La8Zn3Ni3 (Cm) was studied in ML-r2SCAN+rVV10, where its plasma frequency equals 1.8 eV.
Zn2SbN3 (Cmc21) was studied in ML-DFT (r2SCAN), where its electronic permittivity by r2SCAN equals 7.2.